ML-hybrid DFT (HSE06) gives C3H10N9NaO5 in #7 a high-frequency dielectric constant ε∞ of 2.56. ML-hybrid DFT (HSE06) gives ScPdZnO4 in #15 a high-frequency dielectric constant ε∞ of 5.19. ML-r2SCAN+U and HSE06 gives Cu4ZnO5 in #12 a high-frequency dielectric constant ε∞ of 5.31. ML-DFT (r2SCAN) gives GaIn6AlO12 in #63 a high-frequency dielectric constant ε∞ of 4.14. ML-DFT (r2SCAN) predicts that Fr2SiF6 in #225 has a high-frequency dielectric constant ε∞ of 2.07. ML-hybrid DFT (HSE06) gives samsonite (MnAg4Sb2S6) a high-frequency dielectric constant ε∞ of 7.76. ML-hybrid DFT (HSE06) gives CrIn3F6 in #31 a high-frequency dielectric constant ε∞ of 4.24. ML-HSE06, on the structure from r2SCAN+U predicts that RuZrNiO5 in #58 has a high-frequency dielectric constant ε∞ of 5.77. ML-hybrid DFT (HSE06) gives InBr3 in #148 a high-frequency dielectric constant ε∞ of 3.82. ML-r2SCANh predicts that SrMg3(CO3)4 in R32 has a high-frequency dielectric constant ε∞ of 2.58. ML-DFT (r2SCAN) gives MoV2SnSrO11 in #9 a high-frequency dielectric constant ε∞ (r2SCAN) of 3.86. ML-r2SCAN and r2SCAN+rVV10 predicts that C6H12SrO14P2 in #2 has a high-frequency dielectric constant ε∞ of 2.54.